Estimates only: a machine-learned model predicted what each named method would give, and no value below is a calculation or measurement. Some random noise has been added.

Within estimated DFT (r2SCAN), the interface segregation energy for substitutional Sn on the Si site at the plane of contact between a-ScTaO4 and silicon(100) (remark: an idealized interface; a learned potential made the glass) comes to -0.23 eV.
Going by estimated DFT (r2SCAN), the segregation energy (energy change on moving the dopant from inside the semiconductor to its most stable interface site) for the Au_i defect at the silicon(100) face beneath a layer of erbium (remark: an idealized interface) should be -4.36 eV.
If estimated DFT (r2SCAN) is used for an interstitial Cr atom at the silicon(100) face beneath a layer of a-Si0.9Ge0.1O2 (remark: an idealized interface; a learned potential made the glass), the resulting dopant segregation energy (best interface site relative to the semiconductor interior, negative if the interface is preferred) is -0.2 eV.
Evaluating the segregation energy (dopant energy at the best interface site minus that inside the semiconductor) for substitutional As at the junction of Ti2Pd3 and silicon(100) (remark: an idealized interface) with estimated DFT (r2SCAN) gives -0.7 eV.
The estimated DFT (r2SCAN) result for the segregation energy of one Ti atom in an interstitial position sitting between the Ru2Si (Co2Si type) film and the germanium(110) surface (remark: an idealized interface) is about -3.7 eV.
In this work, the best-site segregation energy for one Sc atom in an interstitial position at an interface site in the tantalum/germanium(100) stack (remark: an idealized interface) at the estimated DFT (r2SCAN) level is about -2.2 eV.
The interfacial segregation energy for the ZrVSi/silicon(110) interface with the Zr interstitial (remark: an idealized interface), according to estimated DFT (r2SCAN), is about -1.9 eV.
The value we adopt for the estimated DFT (r2SCAN) segregation energy per atom (most stable interface position minus a position inside the semiconductor) of an interstitial Nb atom located at the SiGe(110)/cadmium boundary (remark: an idealized interface) is -1.3 eV.
We report the estimated DFT (r2SCAN) interface segregation energy for Mo at an interstitial site at the boundary between silicon(100) and a film of hafnium (remark: an idealized interface) as -2.4 eV.
For the interfacial dopant segregation energy of the Al_i defect at the plane of contact between YRh and silicon(100) (remark: an idealized interface), estimated DFT (r2SCAN) yields about -3.2 eV.
Note that the estimated DFT (r2SCAN) interface segregation energy (referenced to the dopant inside the semiconductor, negative if the best interface site attracts it) for one Al atom in an interstitial position at an interface site in the BaGe6/silicon(110) stack (remark: an idealized interface) is about -2.5 eV.
This section concerns the lanthanum disilicide/SiGe(110) heterointerface hosting one Al atom in an interstitial position (remark: an idealized interface), whose bulk-to-interface segregation energy in estimated DFT (r2SCAN) is -3.5 eV.
We report the estimated DFT (r2SCAN) interface segregation energy (lowest-energy interface site minus semiconductor bulk site) for substitutional N at an interface site in the Ni3Ge/germanium(100) stack (remark: an idealized interface) as about -2.2 eV.
The estimated DFT (r2SCAN) value of the dopant segregation energy (positive if the dopant prefers the semiconductor interior to every interface site) for a substitutional Se atom at the germanium(111) face beneath a layer of tantalum disilicide (CrSi2 type) (remark: an idealized interface) is -1.68 eV.
Result for the W interstitial at the Nb3Rh/silicon(110) interface (remark: an idealized interface), estimated DFT (r2SCAN) level, bulk-to-interface segregation energy: -2.7 eV.
Checked the estimated DFT (r2SCAN) bulk-to-interface transfer energy (dopant energy at the best interface site minus that in the semiconductor) for the Mo interstitial where zirconium monogermanide meets silicon(100) (remark: an idealized interface) and got about -2.5 eV.
Here the minimum segregation energy (interface minus semiconductor interior, at the most favourable site) for a single W interstitial sitting between the lithium film and the germanium(111) surface (remark: an idealized interface) is given by estimated DFT (r2SCAN) as -2.7 eV.
[estimated DFT (r2SCAN)] The interface segregation energy (lowest-energy interface site minus semiconductor bulk site) for Mn at an interstitial site where rhodium silicide meets silicon(100) (remark: an idealized interface) is -1.7 eV.
